Machine-learning estimates, not calculations

Q: What does estimated HSE06 hybrid DFT give for the La–Mg complex (La_Al–Mg_Al) in theta-Al2O3?
A: The binding energy ((La_Al–Mg_Al)^{2+} formed from La_Al^{2+} + Mg_Al^{0}, positive means attraction) is 0.57 eV.

Task: estimate the ML-estimated HSE06 hybrid DFT result for the Se–vacancy complex (Se_O–V_O) in monoclinic HfO2 [P21/c] (remark: shallow levels aren't counted).
Answer: (+/0) level relative to the valence band maximum 4.25 eV

Task: estimate the estimated r2SCAN meta-GGA result for Sr migration by the vacancy mechanism in ZnO [P63mc] (wurtzite, on Zn's site, paired with a vacancy of Zn, charge -2).
Answer: migration barrier 1.44 eV

Q: What does estimated HSE06 hybrid DFT give for the Fe–vacancy complex (Fe_Si–V_O) in low quartz (SiO2)?
A: The binding energy ((Fe_Si–V_O)^{0} formed from Fe_Si^{0} + V_O^{0}, positive means attraction) is 2.42 eV.